Machine-learning estimates, not calculations

At the estimated r²SCAN+rVV10 level, a Nb(110)/ZrN(100) stack shows a work of separation of 3.1 J/m^2. At the estimated r²SCAN+rVV10 level, a Ru2Si(100)/Ru(0001) stack shows a work of separation of 4.7 J/m^2. According to estimated r²SCAN+rVV10, a ScAl3(100)/Hf2Si(001) stack has a work of separation of 3.9 J/m^2. According to estimated r²SCAN+rVV10, a GaSb(110)/SrCl2(111) stack has a work of separation of 0.3 J/m^2. According to estimated r²SCAN+rVV10, a LaRh(111)/MgAl2C2(0001) stack (remark: this method failed a lab check: work of separation) has a work of separation of 1.6 J/m^2. According to estimated r²SCAN+rVV10, Fm-3m NdS(100) on I4/mcm W2B(211) has a work of separation of 2.2 J/m^2. According to estimated r²SCAN+rVV10, a V(110)/LaMg3(100) stack has a work of separation of 2.5 J/m^2. At the estimated r²SCAN+rVV10 level, an In(110)/HfSi2(001) stack shows a work of separation of 1.4 J/m^2. According to estimated r²SCAN+rVV10, a NbPd3(112)/GaSe(0001) (P6_3/mmc) stack (remark: this method failed a lab check: work of separation) has a work of separation of 1 J/m^2. According to estimated r²SCAN+rVV10, a Ti(0001)/MgWO4(010) stack (remark: this method failed a lab check: work of separation) has a work of separation of 2.9 J/m^2. At the estimated r²SCAN+rVV10 level, a Na(100)/B(10-11) stack (remark: this method failed a lab check: work of separation) shows a work of separation of 1.7 J/m^2. According to estimated r²SCAN+rVV10, a TiSi2(111) (Fddd)/Ta(100) stack has a work of separation of 4.3 J/m^2. At the estimated r²SCAN+rVV10 level, a film of Na(110) on MoO2(100) (remark: this method has passed no lab check, and failed one on pairs that react) shows a work of separation of 1.4 J/m^2. According to estimated r²SCAN+rVV10, Nb(110) on Mo-ended Mo3Si(001) (A15 structure) (remark: this method has passed no lab check, and failed one on pairs that react) has a work of separation of 4.3 J/m^2. According to estimated r²SCAN+rVV10, a SiC(110) (F-43m)/RuAs2(010) stack has a work of separation of 2.5 J/m^2. At the estimated r²SCAN+rVV10 level, a ZrSi2(010)/hexagonal NbN(10-11) stack shows a work of separation of 4.3 J/m^2. At the estimated r²SCAN+rVV10 level, a film of In(101) on MgTiO3(10−14) (remark: this method failed a lab check: a work of adhesion's change between two substrates) shows a work of separation of 0.5 J/m^2. According to estimated r²SCAN+rVV10, a ZrPtGe(100)/LaH2(110) stack has a work of separation of 2.3 J/m^2. At the estimated r²SCAN+rVV10 level, Fm-3m Cu(110) on Pnma Ni2Si(001) shows a work of separation of 4.2 J/m^2. At the estimated r²SCAN+rVV10 level, Ce(001) on Ga-ended Ti2GaC(0001) (211 MAX structure) (remark: this method has passed no lab check, and failed one on pairs that react) shows a work of separation of 2.8 J/m^2. According to estimated r²SCAN+rVV10, an Al(111)/FeB(110) stack has a work of separation of 3 J/m^2. At the estimated r²SCAN+rVV10 level, a Nb3Ge(111)/Pd(111) stack shows a work of separation of 4.5 J/m^2. At the estimated r²SCAN+rVV10 level, a film of Ti(0001) on TaN-terminated Ta2N(−12−11) (remark: this method has passed no lab check, and failed one on pairs that react) shows a work of separation of 4.5 J/m^2. According to estimated r²SCAN+rVV10, a ZrW2(111)/PdSb2(111) stack has a work of separation of 4.2 J/m^2.